# Neural-network predictions for known or invented materials (not first-principles results)

amorphous Fe-B-Ta alloy (40 at.% B and 6 at.% Ta, balance Fe) / ML-r2SCAN (remark: a learned potential made the glass) / density (d) 7.97 g/cm3
amorphous hafnium tantalum tin oxide (Hf0.8Ta0.1Sn0.1O2.05) / ML-r²SCAN+rVV10 (remark: a learned potential made the glass) / density (d) 9.05 g/cm3
amorphous Si41Zn39Se20 oxide / ML-r²SCAN+rVV10 (remark: a learned potential made the glass) / density (d) 3.68 g/cm3
amorphous silicon calcium magnesium oxide (Si0.62Ca0.31Mg0.07O1.62) / ML-r²SCAN+rVV10 (remark: a learned potential made the glass) / density (d) 2.67 g/cm3
a-Te-Ga-Sb (16 at.% Ga and 14 at.% Sb, balance Te) / ML-r²SCAN+rVV10 (remark: a learned potential made the glass) / density (d) 5.62 g/cm3
amorphous zirconium hafnium lanthanum oxide (Zr0.65Hf0.19La0.16O1.92) / ML-r²SCAN+rVV10 (remark: a learned potential made the glass) / density (d) 6.37 g/cm3
amorphous Sn78Ga22 oxide / ML-r²SCAN+rVV10 (remark: a learned potential made the glass) / density (d) 6.37 g/cm3
amorphous Nb46Si39Ti15 oxide / ML-r²SCAN+rVV10 (remark: a learned potential made the glass) / density (d) 3.35 g/cm3
a-In-Se-Ge (31 at.% Se and 28 at.% Ge, balance In) / ML-r²SCAN+rVV10 (remark: a learned potential made the glass) / density (d) 5.80 g/cm3
a-Se-Te-Ge (33 at.% Te and 15 at.% Ge, balance Se) / ML-r²SCAN+rVV10 (remark: a learned potential made the glass) / density (d) 4.78 g/cm3
amorphous La39Pb29Ir28Si4 oxide / ML-r²SCAN+rVV10 (remark: a learned potential made the glass) / density (d) 7.15 g/cm3
amorphous Si34La22As13Se31 / ML-r²SCAN+rVV10 (remark: a learned potential made the glass) / density (d) 4.74 g/cm3